Properties predicted by machine learning for materials that may not exist (not simulated directly)

## MoIr4Ni4 [I4/mmm]
ML-DFT-r2SCAN results
reflectivity (550 nm): 71.4 %

## hexagonal Ba6Sr2Y5Sb4 [P6_3/m]
ML-r²SCAN+rVV10 results
reflectivity (550 nm): 35.9 %

## orthorhombic Ca2Cu8P [Amm2]
ML-DFT-r2SCAN results
reflectivity (550 nm): 58.9 %

## BaYB12 [P4/mmm]
ML-DFT-r2SCAN results
reflectivity (550 nm): 22.7 %

## hexagonal TiAuGa [P-62m]
ML-DFT-r2SCAN results
reflectivity (550 nm): 51.9 %

## Ba4PdC [Immm]
ML-r²SCAN+rVV10 results
reflectivity (550 nm): 34.0 %

## cubic Ra4PbTa3O12 [Im-3m]
ML-DFT-r2SCAN results
reflectivity (550 nm): 8.8 %

## monoclinic Ca2Bi2Al3 [C2/m]
ML-DFT-r2SCAN results
reflectivity (550 nm): 49.8 %

## V4CuIr5 [P4/mmm]
ML-DFT-r2SCAN results
reflectivity (550 nm): 62.2 %

## hexagonal Mo7Pb3B8 [P6/mmm]
ML-DFT-r2SCAN results
reflectivity (550 nm): 52.8 %

## SrSc4Si4Ru3Rh9 [P2/m]
ML-DFT-r2SCAN results
reflectivity (550 nm): 52.9 %

## tetragonal Y2RhIr3Sn4 [P-4m2]
ML-DFT-r2SCAN results
reflectivity (550 nm): 48.4 %

## orthorhombic Y4Cu3Ga [Pmm2]
ML-DFT-r2SCAN results
reflectivity (550 nm): 54.8 %

## hexagonal zirconium tin carbide (Zr2SnC) [P6_3/mmc]
ML-DFT-r2SCAN results
reflectivity (550 nm): 48.1 %

## orthorhombic Ba5Sr2Ag [Pbam]
ML-DFT-r2SCAN results
reflectivity (550 nm): 60.1 %

## tetragonal LaMg2Cu4 [I4/mmm]
ML-DFT-r2SCAN results
reflectivity (550 nm): 61.8 %

## monoclinic Yb3Ga2Sn2 [C2/m]
ML-DFT-r2SCAN results
reflectivity (550 nm): 49.0 %

## orthorhombic Y2ScGeZn3Si2 [Amm2]
ML-DFT-r2SCAN results
reflectivity (550 nm): 50.7 %

## cubic Gd3AlO [Pm-3m]
ML-r²SCAN+U results
reflectivity (550 nm): 56.9 %

## La3Zn3Sn2 [Cmcm]
ML-DFT-r2SCAN results
reflectivity (550 nm): 48.6 %

## HgBiAs [R3m]
ML-r²SCAN+rVV10 results
reflectivity (550 nm): 53.3 %

## cubic Mg3InN [Pm-3m]
ML-DFT-r2SCAN results
reflectivity (550 nm): 57.3 %

## cubic CaAu5 [F-43m]
ML-DFT-r2SCAN results
reflectivity (550 nm): 57.1 %

## Sr4InS5 [I4]
ML-r²SCAN+rVV10 results
reflectivity (550 nm): 17.7 %

## rhombohedral Sc6Ir5Mg [R-3]
ML-DFT-r2SCAN results
reflectivity (550 nm): 48.5 %

## cubic BaY3Au [Pm-3m]
ML-DFT-r2SCAN results
reflectivity (550 nm): 53.2 %

## rhombohedral Sr6BiSbPt8Au8 [R3m]
ML-DFT-r2SCAN results
reflectivity (550 nm): 51.4 %

## BaAuGa [P213]
ML-DFT-r2SCAN results
reflectivity (550 nm): 52.6 %

## cubic SrAl13 [Fm-3c]
ML-DFT-r2SCAN results
reflectivity (550 nm): 81.7 %

## Sc4ZrCu [P4/mmm]
ML-DFT-r2SCAN results
reflectivity (550 nm): 50.1 %

## monoclinic Ag2ZnGa3 [C2/m]
ML-DFT-r2SCAN results
reflectivity (550 nm): 79.5 %

## trigonal La2Ni6Sn [P3m1]
ML-DFT-r2SCAN results
reflectivity (550 nm): 54.9 %